Task: estimate the ML-r2SCAN+rVV10 result for C13H12F3BrBi2 [P212121].
Answer: m_h 4.1 m_0

Q: What does ML-r²SCAN give for K2Li3Sc4AuS9 [P-1, No. 2]?
A: The m_h is 0.94 m_0.

Task: estimate the ML-r²SCAN result for Li2HfTe2S [Immm].
Answer: m_h 0.292 m_0

Task: estimate the ML-r²SCAN result for lithium carbonate [C2/c, No. 15].
Answer: m_h 5.0 m_0